Surrogate-model predictions

* AuSn(101̄1) [P6₃/mmc]/CuInSe₂(110) [I4̄2d] interface: surrogate r2SCAN+rVV10 (remark: this method failed a lab check: work of separation) work of separation 0.79 J/m²
* F-43m SiC(110) on Ia-3 Gd2O3(110): surrogate r2SCAN+rVV10 work of separation 1.84 J/m²
* Fm-3m YH2(110) on P63/mmc Cd(10-10): surrogate r2SCAN+rVV10 work of separation 1.41 J/m²
* LiH(100) [Fm3̄m]/LaSF(001) [P4/nmm] interface: surrogate r2SCAN+rVV10 work of separation 0.33 J/m²
* V₃Si(111) [Pm3̄n]/W(110) [Im3̄m] interface: surrogate r2SCAN+rVV10 work of separation 5.04 J/m²
* TiO₂(100) (rutile type) with a Ba(110) overlayer: surrogate r2SCAN+rVV10 (remark: this method failed a lab check: a work of adhesion's change between two substrates) work of separation 1.74 J/m²
* Si(100) [Fd3̄m]/CoF₂(100) [P4₂/mnm] interface: surrogate r2SCAN+rVV10 work of separation 1.71 J/m²
* P63mc MoN(11-20) on Fddd Ag2SO4(001): surrogate r2SCAN+rVV10 (remark: this method failed a lab check: work of separation) work of separation 1.87 J/m²